Estimated by a model fitted to DFT

Q: What does ML-predicted r2SCAN+rVV10 give for Li(100) deposited on cubic BN(110) (remark: this method failed a lab check: work of separation)?
A: The ideal work of separation is 1.27 J m-2.

Q: What does ML-predicted r2SCAN+rVV10 give for an Ir(001) coating on Si-terminated La$_{2}$SiO$_{5}$(010) (X1 oxyorthosilicate type) (remark: this method failed a lab check: a work of adhesion's change between two substrates)?
A: The ideal work of separation is 1.13 J m-2.

Task: estimate the ML-predicted r2SCAN+rVV10 result for a Pd(111) coating on RhSi(001) (FeSi type) (remark: this method has passed no lab check, and failed one on pairs that react).
Answer: ideal work of separation 3.63 J m-2

Task: estimate the ML-predicted r2SCAN+rVV10 result for Fe$_{4}$N(110) deposited on MnPt(101).
Answer: ideal work of separation 3.6 J m-2

Task: estimate the ML-predicted r2SCAN+rVV10 result for C2/m Ni3Sn4(100) on Pnma Ni3B(001).
Answer: ideal work of separation 4.07 J m-2

Q: What does ML-predicted r2SCAN+rVV10 give for Ni$_{2}$Ge(101) deposited on Cd(0001)?
A: The ideal work of separation is 1.8 J m-2.

Task: estimate the ML-predicted r2SCAN+rVV10 result for hexagonal NbN(10$\bar{1}$1) deposited on Ir$_{4}$Si$_{5}$(100).
Answer: ideal work of separation 3.18 J m-2

Task: estimate the ML-predicted r2SCAN+rVV10 result for Fd-3m LaRu2(111) on Fddd TiSi2(010).
Answer: ideal work of separation 3.49 J m-2

Task: estimate the ML-predicted r2SCAN+rVV10 result for P63/mmc NiSb(10-10) on P-3m1 BaMg2P2(0001) (remark: this method failed a lab check: work of separation).
Answer: ideal work of separation 0.92 J m-2

Q: What does ML-predicted r2SCAN+rVV10 give for Pnma HfSi(210) on Pca21 HfO2(100) (remark: this method failed a lab check: work of separation)?
A: The ideal work of separation is 1.73 J m-2.

Q: What does ML-predicted r2SCAN+rVV10 give for Tm$_{2}$O$_{2}$S(0001) deposited on AlAsO$_{4}$(0001)?
A: The ideal work of separation is 1.33 J m-2.

Task: estimate the ML-predicted r2SCAN+rVV10 result for HfB$_{12}$(100) deposited on cubic ZnS(100) (remark: this method failed a lab check: work of separation).
Answer: ideal work of separation 1.57 J m-2

Q: What does ML-predicted r2SCAN+rVV10 give for HfGe$_{2}$(021) deposited on Si(110) (remark: this method failed a lab check: work of separation)?
A: The ideal work of separation is 2.01 J m-2.

Q: What does ML-predicted r2SCAN+rVV10 give for Al(001) on LiGaO2(100) (β-NaFeO2 structure) (remark: this method failed a lab check: a work of adhesion's change between two substrates)?
A: The ideal work of separation is 2.02 J m-2.

Task: estimate the ML-predicted r2SCAN+rVV10 result for Ti$_{3}$InN(100) deposited on PtGe(011).
Answer: ideal work of separation 3.02 J m-2

Q: What does ML-predicted r2SCAN+rVV10 give for RhTe(10$\bar{1}$0) deposited on TiSi$_{2}$(001) [Fddd]?
A: The ideal work of separation is 2.06 J m-2.

Q: What does ML-predicted r2SCAN+rVV10 give for Pt$_{3}$Ge$_{2}$(001) deposited on TiGa$_{3}$(101)?
A: The ideal work of separation is 2.34 J m-2.

Task: estimate the ML-predicted r2SCAN+rVV10 result for Pm-3m YbHg(111) on P63/mmc Ru(10-10).
Answer: ideal work of separation 3.11 J m-2

Q: What does ML-predicted r2SCAN+rVV10 give for ZrNi$_{3}$(10$\bar{1}$0) deposited on Mo(100)?
A: The ideal work of separation is 4.66 J m-2.

Q: What does ML-predicted r2SCAN+rVV10 give for NbAs$_{2}$(20$\bar{1}$) deposited on Sr$_{2}$ZnN$_{2}$(110) (remark: this method failed a lab check: work of separation)?
A: The ideal work of separation is 1.36 J m-2.

Task: estimate the ML-predicted r2SCAN+rVV10 result for Im-3m Mo(100) on Pnma NiSi(011).
Answer: ideal work of separation 4.39 J m-2

Task: estimate the ML-predicted r2SCAN+rVV10 result for Ti$_{2}$AlN(0001) deposited on Ta(110).
Answer: ideal work of separation 5.23 J m-2

Q: What does ML-predicted r2SCAN+rVV10 give for P-3m1 Ti2O(0001) on Im-3m Li(111)?
A: The ideal work of separation is 3.32 J m-2.

Task: estimate the ML-predicted r2SCAN+rVV10 result for I4/mmm In(101) on Fddd RuGa2(111) (remark: this method failed a lab check: work of separation).
Answer: ideal work of separation 1.57 J m-2

Q: What does ML-predicted r2SCAN+rVV10 give for Ir(110) deposited on ZrRu(111)?
A: The ideal work of separation is 5.59 J m-2.

Task: estimate the ML-predicted r2SCAN+rVV10 result for HfH$_{2}$(101) deposited on Ru(10$\bar{1}$0).
Answer: ideal work of separation 4.07 J m-2

Q: What does ML-predicted r2SCAN+rVV10 give for TaN(10$\bar{1}$1) [P$\bar{6}$m2] deposited on Hf$_{3}$Al$_{3}$C$_{5}$(0001)?
A: The ideal work of separation is 3.3 J m-2.

Task: estimate the ML-predicted r2SCAN+rVV10 result for AuSn(0001) deposited on HfS$_{2}$(0001) (remark: this method failed a lab check: work of separation).
Answer: ideal work of separation 0.54 J m-2

Task: estimate the ML-predicted r2SCAN+rVV10 result for KErS$_{2}$(0001) deposited on LaNbO$_{4}$(22$\bar{1}$).
Answer: ideal work of separation 0.32 J m-2

Q: What does ML-predicted r2SCAN+rVV10 give for Ti$_{2}$AlN(0001) deposited on YSF(0001) (remark: this method failed a lab check: work of separation)?
A: The ideal work of separation is 1.44 J m-2.

Q: What does ML-predicted r2SCAN+rVV10 give for BaCO$_{3}$(001) deposited on RuAs$_{2}$(010)?
A: The ideal work of separation is 0.33 J m-2.

Task: estimate the ML-predicted r2SCAN+rVV10 result for Fd-3m ScNi2(111) on I4/mcm TiSb2(110).
Answer: ideal work of separation 3.02 J m-2